Read every value below as a machine-learned estimate of what the stated method would give, not as a calculation or measurement. Some random noise has been added.

At the estimated HSE06 level, the interstitial trapping energy (energy before capture minus energy after, neutral charge states throughout) for an interstitial Au atom trapped by a single Si3V defect in Ge is 5.40 eV.
For a system consisting of interstitial Cu attached to a complex of one vacancy and two C on adjoining lattice sites in Si (Fd-3m), the estimated HSE06 neutral-interstitial binding energy is 3.7 eV.
The estimated r2SCAN data give the interfacial segregation energy (energy at the preferred interface site, taking the semiconductor interior as zero) for P occupying one Ge site at the boundary between Ge(001) and a film of alpha-FeSi2 (remark: an idealized interface) as -1.4 eV.
Property: work of adhesion (energy per area to part the interface into relaxed surfaces, leaving the impurity where the energy is lower); system: an overlayer of Sc(0001) on MgAl2O4(001) (spinel structure) with 6.1 atoms of F per square nanometre at the buried interface (remark: this method failed a lab check: a work of adhesion's change between two substrates); estimated r2SCAN+rVV10 value: 0.48 J/m2.
For substitutional S on the Si site at the interface of Sn on Si(110) (remark: an idealized interface), estimated r2SCAN gives the interface segregation energy (lowest-energy interface site minus semiconductor bulk site) as -1.7 eV.
Within the estimated HSE06 approximation, the pair binding strength (energy by which the neutral pair lies below its separate neutral constituents) for the W_Ge substitutional defect in the first coordination shell of Pd at a site normally held by Ge in SiGe (F-43m) takes the value about 0.61 eV.
The predicted dopant segregation energy for one Ti atom in an interstitial position in the interfacial region of Ga/Ge(001) (remark: an idealized interface), using estimated r2SCAN, is -2.43 eV.
Modelling the TiSi2 (C54)/SiGe(110) interface with a substitutional Sn atom (remark: an idealized interface) with estimated r2SCAN, one finds that the segregation energy per atom (most stable interface position minus a position inside the semiconductor) is -0.18 eV.
System: an interstitial N atom and one Hf atom in an interstitial position side by side in germanium; functional: estimated HSE06; neutral-state binding energy: 2.9 eV.
For the Mn interstitial at the plane of contact between Sr and Si(110) (remark: an idealized interface), estimated r2SCAN gives the segregation energy per atom (most stable interface position minus a position inside the semiconductor) as -2.3 eV.
This section concerns substitutional Co on the Al site and a vacancy left by a missing O atom side by side in α-Al2O3, whose pair dissociation energy (energy needed to split the neutral pair into isolated neutral defects) in estimated HSE06 is 1.4 eV.
